# A fitted model's guesses for known or invented materials (not first-principles results)

[ML-r²SCAN+rVV10 shifted to the HSE06 gap] CsAuS2 [P4/mbm]: RI (long-wavelength limit) = 2.38
[ML-DFT-PBEsol] Ta3Mo2 [R-3m]: Young's modulus E = 213 GPa